Machine-learning estimates, not calculations

formula; symmetry; case; theory; remark; result
rutile GeO2; -; Fe on Ge's site next to S on O's site; ML-estimated HSE06; shallow levels aren't counted; (+4/+3) level measured from the valence band maximum 0.63 eV
monoclinic HfO2; -; nearest-neighbor pair of a nitrogen atom at an interstitial site and a nitrogen interstitial; estimated HSE06; shallow levels aren't counted; -2/-4 thermodynamic level (from VBM) 4.1 eV
β-Ga2O3; -; first-neighbour pair formed by substitutional As on the O site and one Be atom in place of a host Ga atom; surrogate HSE06; shallow levels aren't counted; -1/-2 ionization level above the VBM 3.4 eV
α-Al2O3; -; Ba on Al's site next to Fe on Al's site; estimated HSE06; shallow levels aren't counted; ε(-1/-2) above the valence band maximum 4.85 eV
HfZrO4; Pc; Ca on Hf's site next to Si on O's site, an ordered alloy; ML-predicted HSE06; shallow levels aren't counted; -2/-3 thermodynamic level (from VBM) 3.92 eV
wurtzite GaN; -; iron atom occupying a gallium site next to a manganese atom occupying a gallium site; ML-estimated HSE06; shallow levels aren't counted; (0/-1) level measured from the valence band maximum 1.59 eV
c-Si; -; Au_Si substitution beside an Au_Si substitution; estimated HSE06; shallow levels aren't counted; +1/0 charge-state transition energy above the VBM 0.07 eV
B1 MgO; -; In occupying one Mg site and one Mn atom in an interstitial position side by side; ML-predicted HSE06; shallow levels aren't counted; +5/+4 level, VBM-referenced 0.43 eV
4H-SiC; -; nearest-neighbour configuration of a single Cl interstitial and substitutional Be on the C site; ML-HSE06; shallow levels aren't counted; 0/-1 level, VBM-referenced 1.34 eV
monoclinic ZrO2; -; complex of one Ta atom in place of a host Zr atom and the Se_O substitutional defect at nearest-neighbour separation; ML-estimated HSE06; shallow levels aren't counted; ε(+1/0) − E_V 4.41 eV
zinc-blende CdTe; -; extra H atom between lattice sites with Ge at a site normally held by Cd as its nearest neighbour; ML-estimated HSE06; shallow levels aren't counted; +3/+1 level, VBM-referenced 0.23 eV
bixbyite Sc2O3; -; complex of titanium in place of one scandium atom and a Ti_Sc substitution; ML-estimated HSE06; shallow levels aren't counted; +1/0 charge-state transition energy above the VBM 3.95 eV
bixbyite Y2O3; -; Fe on Y's site next to Na on Y's site; surrogate HSE06; shallow levels aren't counted; transition level above valence band (-2/-3) 3.71 eV
fluorite CaF2; -; Na_Ca-N_i pair; estimated HSE06; shallow levels aren't counted; ε(+2/+1) referenced to the valence band edge 1.32 eV
α-quartz SiO2; -; Zr on Si's site next to interstitial Be; ML-HSE06; shallow levels aren't counted; energy of the 0/-1 transition above the valence band top 7.52 eV
orthorhombic Si2N2O; -; nitrogen replacing an oxygen atom beside gallium replacing a silicon atom; surrogate HSE06; shallow levels aren't counted; location of ε(-1/-2) above the valence band edge 3.4 eV